Estimated by a model fitted to DFT

wurtzite GaN, Ti_Ga-Be_i pair | ML-estimated HSE06 (remark: shallow levels aren't counted) | transition level above valence band (+3/+2) 1.65 eV
HfZrO4 in Pc, Sr in place of one Zr atom beside C replacing an O atom, an ordered alloy | ML-HSE06 (remark: shallow levels aren't counted) | location of ε(+2/0) above the valence band edge 3.18 eV